| compound | symmetry | system | functional | surface energy [J/m2] |
|---|---|---|---|---|
| perovskite CoInO3(100) | Pnma, No. 62 | - | ML-r2SCAN+U | 1.70 |
| Y4LaN5 | R-3m | (10-17) surface | ML-r2SCAN | 1.18 |
| Al3Ru(213) | I4/mmm, No. 139 | - | ML-r2SCAN | 1.44 |
| SnTl2 | P4/mmm | (001) surface | ML-r2SCAN | 0.29 |
| AsBaNi2P(001) | I4mm, No. 107 | - | ML-r2SCAN | 0.75 |
| YCo3B | Pm-3m | (210) surface | ML-r2SCAN+rVV10 | 2.46 |
| MgCoMn3O8 | R-3m | (10-17) surface | ML-r2SCAN+U | 1.11 |
| BaTeO2(SO4) | P2/c | (11-1) surface | ML-r2SCAN | 0.33 |
| BiCsGeS4(10-2) | P21/c, No. 14 | - | ML-r2SCAN | 0.17 |
| Bi4GeO4(01-11) | P-3m1, No. 164 | - | ML-r2SCAN+rVV10 | 0.38 |
| Mg2PtRe(331) | Fm-3m, No. 225 | - | ML-r2SCAN | 1.31 |
| In2LaO18Rb9Y6(100) | C2/m, No. 12 | - | ML-r2SCAN | 0.49 |
| Cu4FeSe3(103) | P4/mmm, No. 123 | - | ML-PBEsol | 0.33 |
| As2S3(100) | C2/m, No. 12 | - | ML-r2SCAN+D4 | 0.14 |
| LiAgSe | I41/amd | (102) surface | ML-r2SCAN | 0.33 |
| CsBi2LiSe4 | Cmc21 | (130) surface | ML-r2SCAN+rVV10 | 0.37 |